formula & symmetry & case & theory & solution energy E$_{sol}$ (elemental solute reference) [eV] \\
\hline
elemental ruthenium (Ru) & P6$_3$/mmc, #194 & chromium dissolved at low concentration & ML-DFT (r2SCAN) & 0.19 \\